marcasite-type CuSe2(010) on cubic Fe(110) by ML-r2SCAN+rVV10 (remark: this method failed a lab check) -> work per unit area to separate the interface into two free surfaces 2.78 J/m²
monoclinic MoO2(10-1) on tetragonal MgSiAs2(100) by ML-r2SCAN+rVV10 (remark: this method failed a lab check) -> work per unit area to separate the interface into two free surfaces 1.41 J/m²
defect chalcopyrite ZnAl2Se4(001) on TiO2(100) (P42/mnm) by ML-r2SCAN+rVV10 (remark: this method failed a lab check) -> work per unit area to separate the interface into two free surfaces 0.63 J/m²
I4/mmm Pa(101) on Pbam PbZrO3(001) by ML-r2SCAN+rVV10 (remark: this method failed a lab check) -> work per unit area to separate the interface into two free surfaces 2.22 J/m²
hexagonal Al5C3N(0001) on tetragonal PtS(100) by ML-r2SCAN+rVV10 (remark: this method failed a lab check) -> work per unit area to separate the interface into two free surfaces 1.35 J/m²
β′-TaRu(101) on orthorhombic SrZrO3(101) by ML-r2SCAN+rVV10 (remark: this method failed a lab check) -> work per unit area to separate the interface into two free surfaces 2.27 J/m²
monoclinic Lu2WO6(100) on tetragonal MnGa(001), fit 2 by ML-r2SCAN+rVV10 (remark: this method failed a lab check) -> work per unit area to separate the interface into two free surfaces 1.80 J/m²
P63/mmc WSe2(0001) on R-3c AlF3(01-12) by ML-r2SCAN+rVV10 (remark: this method failed a lab check) -> work per unit area to separate the interface into two free surfaces 0.19 J/m²
cubic ScPt(110) on α-Pt2Si(112) by ML-r2SCAN+rVV10 (remark: this method failed a lab check) -> work per unit area to separate the interface into two free surfaces 3.29 J/m²
tetragonal AlGaAs2(100) [zincblende (110)] on tetragonal MgF2(100) by ML-r2SCAN+rVV10 (remark: this method failed a lab check) -> work per unit area to separate the interface into two free surfaces 0.70 J/m²
cubic CoSi(100) on tetragonal SrO2(001), fit 2 by ML-r2SCAN+rVV10 (remark: this method failed a lab check) -> work per unit area to separate the interface into two free surfaces 2.54 J/m²
monoclinic BaBiO3(111) on cubic Ge(100), fit 3 by ML-r2SCAN+rVV10 (remark: this method failed a lab check) -> work per unit area to separate the interface into two free surfaces 1.96 J/m²
trigonal CaMg2Bi2(0001) on cubic ZnSe(110) by ML-r2SCAN+rVV10 (remark: this method failed a lab check) -> work per unit area to separate the interface into two free surfaces 0.53 J/m²
cubic PbSe(111) on rhombohedral Ti2O3(01-12) by ML-r2SCAN+rVV10 (remark: this method failed a lab check) -> work per unit area to separate the interface into two free surfaces 0.72 J/m²
Fddd TiSi2(111) on Pnma LaBO3(011), fit 2 by ML-r2SCAN+rVV10 (remark: this method failed a lab check) -> work per unit area to separate the interface into two free surfaces 0.72 J/m²
cubic YB6(111) on rhombohedral LaAlO3(01-12) by ML-r2SCAN+rVV10 (remark: this method failed a lab check) -> work per unit area to separate the interface into two free surfaces 1.49 J/m²
P-3m1 MgO2H2(0001) on Fm-3m K2PdCl6(111) by ML-r2SCAN+rVV10 (remark: this method failed a lab check) -> work per unit area to separate the interface into two free surfaces 0.25 J/m²
cubic LaMg2(100) on rhombohedral Zr3O(10-11) by ML-r2SCAN+rVV10 (remark: this method failed a lab check) -> work per unit area to separate the interface into two free surfaces 2.32 J/m²
R3c Ag3AsS3(11-20) on Fm-3m Cs2SnCl6(100) by ML-r2SCAN+rVV10 (remark: this method failed a lab check) -> work per unit area to separate the interface into two free surfaces 0.24 J/m²
P-3m1 Ti2O(01-11) on Fm-3m MgSe(100), fit 2 by ML-r2SCAN+rVV10 (remark: this method failed a lab check) -> work per unit area to separate the interface into two free surfaces 1.09 J/m²
Pnma GdScO3(110) on I-4 Cu2ZnSnS4(100), fit 2 by ML-r2SCAN+rVV10 (remark: this method failed a lab check) -> work per unit area to separate the interface into two free surfaces 0.99 J/m²
cubic YZn(110) on tetragonal NbPd3(112), fit 2 by ML-r2SCAN+rVV10 (remark: this method failed a lab check) -> work per unit area to separate the interface into two free surfaces 3.45 J/m²
cubic BP(100) on tetragonal HfO2(101) by ML-r2SCAN+rVV10 (remark: this method failed a lab check) -> work per unit area to separate the interface into two free surfaces 1.72 J/m²
orthorhombic Co2Si(100) on tetragonal YPO4(100) by ML-r2SCAN+rVV10 (remark: this method failed a lab check) -> work per unit area to separate the interface into two free surfaces 1.23 J/m²